Surrogate-model predictions

Task: estimate the ML-predicted HSE06 result for Na on Hf's site next to interstitial C in monoclinic HfO2 (P21/c).
Answer: binding energy (positive if they attract) (Na_Hf(-3) + C_i(+4) → Na_Hf–C_i(+1)) 4.16 eV

Q: What does ML-HSE06 give for the Cu_Si-Ti_Si complex in 4H-SiC?
A: The binding energy (positive if they attract) (Cu_Si(-3) + Ti_Si(0) → Cu_Si–Ti_Si(-3)) is 0.24 eV.

Task: estimate the surrogate HSE06 result for Sn at a Zr site next to a vacant O site in m-ZrO2.
Answer: binding energy (positive if they attract) (Sn_Zr(0) + v_O(0) → Sn_Zr–v_O(0)) 1.98 eV

Q: What does ML-HSE06 give for Ti replacing an Al atom beside substitutional F on the O sublattice in θ-Al2O3?
A: The complex binding energy, F_O(+1) + Ti_Al(-1) → F_O–Ti_Al(0) is 1.21 eV.

Q: What does ML-HSE06 give for one O atom in an interstitial position immediately neighbouring a single Y atom replacing Si in low quartz (SiO2)?
A: The energy released by the reaction Y_Si(+1) + O_i(+1) → Y_Si–O_i(+2) is 2 eV.

Task: estimate the ML-HSE06 result for a nearest-neighbor pair of a N interstitial and a vacant Si site in Si-I.
Answer: binding energy (positive if they attract) (v_Si(0) + N_i(+1) → v_Si–N_i(+1)) 2.62 eV

Q: What does estimated HSE06 give for Fe on Al's site next to Ti on Al's site in 2H-AlN?
A: The pair binding energy (Fe_Al(-1) + Ti_Al(-1) → Fe_Al–Ti_Al(-2)) is -0.17 eV.

Task: estimate the ML-predicted HSE06 result for the As_N-Cu_i complex in wurtzite GaN.
Answer: reaction energy gain for As_N(0) + Cu_i(+2) → As_N–Cu_i(+2) 0.38 eV

Q: What does ML-HSE06 give for substitutional As on the O site and S at a site normally held by O on neighbouring sites in beta-Ga2O3 (C2/m)?
A: The binding energy of the neutral pair is 0.39 eV.